NiSb<sub>2</sub>(010)/TiAlN<sub>2</sub>(001) [rock salt (100)] junction | ML-r2SCAN+rVV10 (remark: this method failed a lab check) | work of separation: 1.5 J/m²
Mg<sub>3</sub>BeO<sub>4</sub> [P-43m, #215], cobalt-on-magnesium substitution, growth conditions giving the lowest defect formation energy | ML-r2SCAN with HSE06 band edges (remark: further charges may be stable) | formation energy with Fermi level in mid gap: 0.1 eV
CaBi<sub>6</sub>V<sub>4</sub>O<sub>20</sub> [P-1, #2], neodymium-on-calcium substitution | ML-r2SCAN with HSE06 band edges (remark: further charges may be stable; 4f levels left out) | transition level above valence band (+1/0): 3.1 eV
Cr3Ga on GaAs(001) | ML-r2SCAN with HSE06 band edges (remark: this method failed a lab check) | electron barrier: 0.7 eV